Machine-learning estimates for known or invented materials (not simulated directly):

- BaF2 (Pnma), interstitial Li: ML-HSE06 (remark: further charges may be stable) (0/+) charge transition level above the VBM 8.4 eV
- (112)-oriented Hf₂ZnGd surface (P4/mmm): ML-PBEsol work function 3.6 eV
- Ge₀.₅₂Al₀.₃₅La₀.₁₃OxNy glass (N/(N+O) = 0.35): ML-r²SCAN (remark: a learned potential made the glass) estimated Eg (with band tails) 2.9 eV
- Li₃PrNd₂As₂P (C2): ML-HSE06 (remark: 4f levels left out) estimated band gap 0.0 eV